Estimated by a model fitted to DFT

V$_{3}$B$_{2}$(201)/Zr$_{2}$InN(0001) interface by surrogate r2SCAN+rVV10 => separation work 4.38 J m⁻²
Ru(10-10)/MgGeAs$_{2}$(001) interface by surrogate r2SCAN+rVV10 (remark: this method failed a lab check: work of separation) => separation work 3.09 J m⁻²
YB$_{4}$(001)/Cs$_{2}$SnCl$_{6}$(100) interface by surrogate r2SCAN+rVV10 (remark: this method failed a lab check: work of separation) => separation work 0.65 J m⁻²
Ni(111)–TiSi(110) (FeB structure) interface by surrogate r2SCAN+rVV10 (remark: this method has passed no lab check, and failed one on pairs that react) => ideal work of separation (W$_{sep}$) 3.87 J m⁻²
LaYO$_{3}$(001)/KDyS$_{2}$(10-14) interface by surrogate r2SCAN+rVV10 => separation work 1.03 J m⁻²
Ru$_{2}$Si(100)/Mg(10-10) interface by surrogate r2SCAN+rVV10 => separation work 3.36 J m⁻²
TiAl(101)–V$_{2}$C(111) (ζ-Fe2N structure) interface by surrogate r2SCAN+rVV10 (remark: this method has passed no lab check, and failed one on pairs that react) => ideal work of separation (W$_{sep}$) 3.58 J m⁻²
Ta$_{4}$N$_{5}$(100)/BeO(11-20) interface by surrogate r2SCAN+rVV10 (remark: this method failed a lab check: work of separation) => separation work 1.33 J m⁻²
R-3m Sb(0001) on P63/mmc InGaO3(0001) by surrogate r2SCAN+rVV10 (remark: this method failed a lab check: work of separation) => separation work 0.35 J m⁻²
P-3m1 Zr5Te6(11-20) on P-3m1 MgI2(0001) by surrogate r2SCAN+rVV10 (remark: this method failed a lab check: work of separation) => separation work 0.26 J m⁻²
Ti$_{2}$O(10-10)/CsAu(110) interface by surrogate r2SCAN+rVV10 (remark: this method failed a lab check: work of separation) => separation work 1.61 J m⁻²
C2/m TaSb2(20-1) on P43212 ZnP2(001) by surrogate r2SCAN+rVV10 (remark: this method failed a lab check: work of separation) => separation work 0.62 J m⁻²
Mo$_{5}$Si$_{3}$(110)/MoP(0001) interface by surrogate r2SCAN+rVV10 => separation work 4.76 J m⁻²
LaGa$_{2}$(10-11)/AgInSe$_{2}$(110) interface by surrogate r2SCAN+rVV10 (remark: this method failed a lab check: work of separation) => separation work 1.34 J m⁻²
La(001)–O-terminated PdCoO$_{2}$(0001) (delafossite structure) interface by surrogate r2SCAN+rVV10 (remark: this method has passed no lab check, and failed one on pairs that react) => ideal work of separation (W$_{sep}$) 5.23 J m⁻²
ZnCl$_{2}$(010)/ZnIn$_{2}$Te$_{4}$(100) interface by surrogate r2SCAN+rVV10 => separation work 0.6 J m⁻²
Pnnm CuSe2(010) on P3121 AlPO4(10-10) by surrogate r2SCAN+rVV10 (remark: this method failed a lab check: work of separation) => separation work 0.39 J m⁻²
In(101)/Sb$_{2}$Se$_{3}$(100) interface by surrogate r2SCAN+rVV10 (remark: this method failed a lab check: work of separation) => separation work 0.37 J m⁻²
Sn(101)/SiC(100) (F-43m) interface by surrogate r2SCAN+rVV10 (remark: this method failed a lab check: work of separation) => separation work 3.31 J m⁻²
TaSb$_{2}$(10-1)/BaAg$_{2}$(011) interface by surrogate r2SCAN+rVV10 => separation work 1.21 J m⁻²
Sr$_{3}$Ti$_{2}$O$_{7}$(001)/AlAs(100) interface by surrogate r2SCAN+rVV10 => separation work 1.64 J m⁻²
Ti$_{5}$Te$_{4}$(100)/CsICl$_{2}$(10-11) interface by surrogate r2SCAN+rVV10 (remark: this method failed a lab check: work of separation) => separation work 1.65 J m⁻²
Cu$_{2}$MgSiSe$_{4}$(110)/AlN(10-10) interface by surrogate r2SCAN+rVV10 => separation work 0.95 J m⁻²
MnPd(110)/α-W(110) interface by surrogate r2SCAN+rVV10 => separation work 4.24 J m⁻²